{"formula": "crystalline Nb3Re on amorphous HfO2", "xc": "ML-r²SCAN", "remark": "a learned potential made the glass", "unrelaxed work of separation [J m⁻²]": 3.2}
{"formula": "Ca3Zr/hafnium silicate", "xc": "ML-r²SCAN", "remark": "a learned potential made the glass", "unrelaxed work of separation [J m⁻²]": 2.9}
{"formula": "Sn3Pt/silica", "xc": "ML-r²SCAN", "remark": "a learned potential made the glass", "unrelaxed work of separation [J m⁻²]": 0.0}
{"formula": "Zr3Sn/alumina, interfacial oxygen 2 nm⁻²", "xc": "ML-r²SCAN", "remark": "a learned potential made the glass", "unrelaxed work of separation [J m⁻²]": 2.6}
{"formula": "crystalline NbRe/hafnium silicate", "xc": "ML-r²SCAN", "remark": "a learned potential made the glass", "unrelaxed work of separation [J m⁻²]": 2.2}
{"formula": "InPt on amorphous ZrO2", "xc": "ML-r²SCAN", "remark": "a learned potential made the glass", "unrelaxed work of separation [J m⁻²]": 0.9}
{"formula": "Hf3Cu/hafnium oxide", "xc": "ML-r²SCAN", "remark": "a learned potential made the glass", "unrelaxed work of separation [J m⁻²]": 3.7}
{"formula": "crystalline IrMo/alumina", "xc": "ML-r²SCAN", "remark": "a learned potential made the glass", "unrelaxed work of separation [J m⁻²]": 2.4}
{"formula": "LuW/alumina", "xc": "ML-r²SCAN", "remark": "a learned potential made the glass", "unrelaxed work of separation [J m⁻²]": 3.4}
{"formula": "crystalline HfTiC2/hafnium oxide", "xc": "ML-r²SCAN", "remark": "a learned potential made the glass", "unrelaxed work of separation [J m⁻²]": 1.9}
{"formula": "crystalline MoTiC2/zirconia", "xc": "ML-r²SCAN", "remark": "a learned potential made the glass", "unrelaxed work of separation [J m⁻²]": 1.5}
{"formula": "crystalline Ti3Au/alumina, interfacial oxygen 4.5 nm⁻²", "xc": "ML-r²SCAN", "remark": "a learned potential made the glass", "unrelaxed work of separation [J m⁻²]": 2.9}
{"formula": "largely disordered AlPt on amorphous Al2O3", "xc": "ML-r²SCAN", "remark": "a learned potential made the glass", "unrelaxed work of separation [J m⁻²]": 2.2}
{"formula": "CoLu/zirconia", "xc": "ML-r²SCAN", "remark": "a learned potential made the glass", "unrelaxed work of separation [J m⁻²]": 3.7}
{"formula": "Al3As/hafnium silicate", "xc": "ML-r²SCAN", "remark": "a learned potential made the glass", "unrelaxed work of separation [J m⁻²]": 1.3}
{"formula": "BeRu/zirconia", "xc": "ML-r²SCAN", "remark": "a learned potential made the glass", "unrelaxed work of separation [J m⁻²]": 3.0}